Learned estimates of DFT results for possibly hypothetical materials (not calculations).

[ML-r²SCAN with HSE06 band edges] FeAs₄ [C222₁], Br-on-As substitution, growth conditions giving the lowest defect formation energy (remark: further charges may be stable): formation energy with Fermi level in mid gap = 2.01 eV
[ML-r²SCAN+rVV10 with HSE06 band edges] orthorhombic CsCuSe4 [P212121, #19], Sr_Cs, in the growth environment that most promotes this defect (remark: further charges may be stable): formation energy with Fermi level in mid gap = 1.33 eV
[ML-r²SCAN with HSE06 band edges] orthorhombic Lu3TiAl9O20 [Ibam, #72], Lu_i, in the growth environment that most promotes this defect (remark: further charges may be stable): formation energy with Fermi level in mid gap = 0.65 eV
[ML-r²SCAN+rVV10 with HSE06 band edges] monoclinic scandium pyrogermanate [C2/m, #12], Mg_Sc, in the growth environment that most promotes this defect (remark: further charges may be stable): formation energy with Fermi level in mid gap = 0.23 eV
[ML-r²SCAN with HSE06 band edges] tetragonal MgBeSe2 [I-42d, #122], Mg_Be, in the growth environment that most promotes this defect (remark: further charges may be stable): formation energy with Fermi level in mid gap = 0.16 eV
[ML-r²SCAN+rVV10 with HSE06 band edges] cubic Ga7AlN8 [F-43m, #216], Ga_i, in the growth environment that most promotes this defect (remark: further charges may be stable): formation energy with Fermi level in mid gap = 5.76 eV
[ML-r²SCAN with HSE06 band edges] Be13C5N2 [Pnnm], Be vacancy, in the growth that favours it most (remark: further charges may be stable): formation energy with Fermi level in mid gap = 0.39 eV
[ML-r²SCAN with HSE06 band edges] monoclinic Sr3B2Se6 [C2/c, #15], H_i, in the growth environment that most promotes this defect (remark: further charges may be stable): formation energy with Fermi level in mid gap = 1.35 eV
[an ML model of the study of a defect (r²SCAN, against HSE06's band edges)] orthorhombic Ti3Bi2PbO11 [C222, #21], vanadium-for-titanium substitution (remark: further charges may be stable): defect's formation energy in mid-gap, under the growth that favours it = -0.06 eV
[an ML model of the study of a defect (r²SCAN+rVV10, against HSE06's band edges)] orthorhombic lanthanum sulfide iodide [Pmmn, #59], Al_i (remark: further charges may be stable): defect's formation energy in mid-gap, under the growth that favours it = 0.68 eV
[an ML model of the study of a defect (r²SCAN+rVV10, against HSE06's band edges)] rhombohedral ZnInAsSe [R3m, #160], C_i (remark: further charges may be stable): defect's formation energy in mid-gap, under the growth that favours it = 4.39 eV
[ML-r²SCAN with HSE06 band edges] Mg2P2O7 [C2/m], Li on Mg's site, in the growth that favours it most (remark: further charges may be stable): formation energy with Fermi level in mid gap = -0.56 eV
[ML-r²SCAN with HSE06 band edges] orthorhombic barium germanate, La_Ba, in the growth environment that most promotes this defect (remark: further charges may be stable): formation energy with Fermi level in mid gap = -0.53 eV
[ML-r²SCAN with HSE06 band edges] orthorhombic LiBaP3O9 [P212121, #19], Li_i, in the growth environment that most promotes this defect (remark: further charges may be stable): formation energy with Fermi level in mid gap = 0.49 eV
[ML-r²SCAN with HSE06 band edges] KMgNb3O9 [P-6c2], O vacancy, in the growth that favours it most (remark: further charges may be stable): formation energy with Fermi level in mid gap = -0.77 eV
[ML-r²SCAN with HSE06 band edges] tetragonal MgZnS2 [P-4m2, #115], N_S, in the growth environment that most promotes this defect (remark: further charges may be stable): formation energy with Fermi level in mid gap = 1.79 eV
[an ML model of the study of a defect (r²SCAN, against HSE06's band edges)] orthorhombic dicalcium silicate [Pnma, #62], H_i (remark: further charges may be stable): defect's formation energy in mid-gap, under the growth that favours it = 1.14 eV
[an ML model of the study of a defect (r²SCAN+rVV10, against HSE06's band edges)] ScSiTe3 [R-3], interstitial H (remark: further charges may be stable): defect's formation energy in mid-gap, under the growth that favours it = 1.59 eV
[ML-r²SCAN with HSE06 band edges] cubic Ac3Au3As4 [I-43d, #220], Ir_As, in the growth environment that most promotes this defect (remark: further charges may be stable): formation energy with Fermi level in mid gap = 2.50 eV
[ML-r²SCAN with HSE06 band edges] orthorhombic Y2GeS5 [Pbam, #55], S_Ge, in the growth environment that most promotes this defect (remark: further charges may be stable): formation energy with Fermi level in mid gap = 2.02 eV
[an ML model of the study of a defect (r²SCAN, against HSE06's band edges)] monoclinic Zn2Si2SbAs3 [C2, #5], Al_Si (remark: further charges may be stable): defect's formation energy in mid-gap, under the growth that favours it = -0.09 eV
[ML-r²SCAN with HSE06 band edges] cubic Ba2MgMoO6 [Fm-3m, #225], Vac_Ba, in the growth environment that most promotes this defect (remark: further charges may be stable): formation energy with Fermi level in mid gap = 2.73 eV
[ML-r²SCAN+rVV10 with HSE06 band edges] Ag2SnTe2Se [Cmc21], N on Te's site, in the growth that favours it most (remark: further charges may be stable): formation energy with Fermi level in mid gap = 3.63 eV
[ML-r²SCAN with HSE06 band edges] half-Heusler yttrium platinum antimonide, N_Sb, in the growth environment that most promotes this defect (remark: further charges may be stable): formation energy with Fermi level in mid gap = 4.20 eV
[ML-r²SCAN with HSE06 band edges] hexagonal barium oxide [P63/mmc, #194], K_Ba, in the growth environment that most promotes this defect (remark: further charges may be stable): formation energy with Fermi level in mid gap = -0.78 eV
[an ML model of the study of a defect (r²SCAN+rVV10, against HSE06's band edges)] rhombohedral Mg4Se3S [R3m, #160], F_Se (remark: further charges may be stable): defect's formation energy in mid-gap, under the growth that favours it = 0.78 eV
[ML-r²SCAN with HSE06 band edges] monoclinic BaMnGe2S6 [C2/c, #15], Ba_Ge, in the growth environment that most promotes this defect (remark: further charges may be stable): formation energy with Fermi level in mid gap = 3.05 eV
[ML-r²SCAN with HSE06 band edges] tetragonal Ag2CdSiSe4 [I-42m, #121], Se_Cd, in the growth environment that most promotes this defect (remark: further charges may be stable): formation energy with Fermi level in mid gap = 1.08 eV
[ML-r²SCAN with HSE06 band edges] cubic Ga8SbAs7 [F-43m, #216], Mg_Ga, in the growth environment that most promotes this defect (remark: further charges may be stable): formation energy with Fermi level in mid gap = 0.48 eV
[ML-r²SCAN with HSE06 band edges] monoclinic strontium dialuminate [C2/c, #15], Vac_Al, in the growth environment that most promotes this defect (remark: further charges may be stable): formation energy with Fermi level in mid gap = 3.48 eV
[ML-r²SCAN+rVV10 with HSE06 band edges] cubic cadmium sulfide [F-43m, #216], Vac_Cd, in the growth environment that most promotes this defect (remark: further charges may be stable): formation energy with Fermi level in mid gap = 2.22 eV
[ML-r²SCAN with HSE06 band edges] monoclinic Ca3Mg3In4Si6O24 [P21/c, #14], P_Si, in the growth environment that most promotes this defect (remark: further charges may be stable): formation energy with Fermi level in mid gap = -0.34 eV